Estimated by a model fitted to DFT

## LaB₆ (111)/In (101) junction
estimated r2SCAN+rVV10 results
work of separation: 1 J/m²